Machine-learning estimates, not calculations

ML-r2SCAN+rVV10 run on Li(110) [Im3̄m] on BaSiO₃(001) [P2₁2₁2₁] (remark: this method failed a lab check: work of separation) finished: work of separation = 0.7 J/m²
ML-r2SCAN+rVV10 run on CoGe(100) [C2/m] on Cu(100) [Fm3̄m] finished: work of separation = 3 J/m²
ML-r2SCAN+rVV10 run on P42/mnm CoF2(101) on Cmc21 Gd3GaO6(110) finished: work of separation = 1.5 J/m²
ML-r2SCAN+rVV10 run on P42/mnm RuO2(100) on P63/mmc Zr(0001) finished: work of separation = 6.4 J/m²